## (011)-oriented Nb2HfLiN4 surface (Pnn2)
ML-r²SCAN results
specific surface energy: 1.9 J/m^2

## a-SiO2/sulfur oxide/a-HfO2 heterostructure
ML-r²SCAN results
remark: a learned potential made the glass; this method failed a lab check; the HfO2 is largely crystalline
change in threshold voltage: -0.78 V

## Y2Mo3O12 (Pbcn)
ML-r²SCAN results
estimated bandgap: 4.5 eV

## BaMgPo2O6 (Pa-3)
ML-r²SCAN results
ΔH_f: -1.9 eV/atom

## ErScO3 (Pnma)
ML-r²SCAN results
high-frequency dielectric constant ε_∞: 4.3

## (11-20)-oriented barium zirconium borate surface (R-3)
ML-r²SCAN results
specific surface energy: 0.8 J/m^2

## (111)-oriented YGe4Zn surface (F-43m)
ML-RPBE results
O adsorption energy (RPBE): -0.4 eV

## Al2GeO5 (C2/c), at 300 K
ML-r²SCAN results
isotope-pure lattice thermal conductivity (LTC): 20 W m⁻¹ K⁻¹

## amorphous C59B41 at 2.372 g/cm³
ML-r²SCAN+rVV10 results
remark: a learned potential made the glass
E: 303 GPa

## amorphous Ta40W32Ge28 oxide
ML-r²SCAN results
remark: a learned potential made the glass
ε_s: 11

## crystalline WAlC2/a-HfSiO4 gate stack
ML-r²SCAN results
remark: a learned potential made the glass
unrelaxed W_ad: 1.3 J/m^2

## RaAl2O4 (P6322), N on O's site
an ML model of the study of a defect (r²SCAN, against HSE06's band edges) results
remark: further charges may be stable
defect formation energy at mid-gap under the most favorable growth conditions: 2.2 eV

## Si2AgAu (Pm)
ML-PBEsol + spin-orbit coupling results
bulk resistivity at room temperature: 21 μΩ cm

## Na2Y4SnSe2S6 (C2/m), (001) surface
ML-r²SCAN results
ionization potential: 4.4 eV

## amorphous BO1.25N0.17
ML-r²SCAN results
remark: a learned potential made the glass
ε_s: 3.8

## ScN (100)/HfS2 (0001)
ML-r²SCAN+rVV10 with HSE06 band edges results
valence band step from HfS2 to ScN: 1.4 eV

## Fe2ZrO4 (Cmcm)
ML-r²SCAN+U results
bulk modulus B: 189 GPa

## Pt3Sn (111) in contact with β-NaFeO2-type MgSiN2 (100)
ML-r²SCAN+rVV10 results
remark: this method failed a lab check
work of separation: 2.3 J/m^2

## U2Se2Br5 (Cmmm)
ML-r²SCAN+U results
ΔH_f: -1.5 eV/atom

## SnZnCd4Cs2Se8 (C2/c), temperature: 300
ML-r²SCAN+rVV10 results
average lattice thermal conductivity κ_L at room temperature without isotope scattering (Boltzmann transport equation, r2SCAN): 0.4 W m⁻¹ K⁻¹

## diamond (001) covered by Ca3Au
ML-r²SCAN with HSE06 band edges results
remark: this method failed a lab check
n-type SBH: 4.4 eV

## amorphous Si0.66Ca0.34O0.83N0.55
ML-r²SCAN with HSE06's shift results
remark: a learned potential made the glass; this method failed a lab check
estimated E_Tauc: 5.2 eV

## amorphous HfO2-Ga2O3 (28.2 mol% Ga2O3, balance HfO2)
ML-r²SCAN results
remark: a learned potential made the glass
ε_s: 16

## amorphous Ni45H28N27 (2.363 g/cm3)
ML-r²SCAN+rVV10 results
remark: a learned potential made the glass
formation energy per atom: 0.1 eV/atom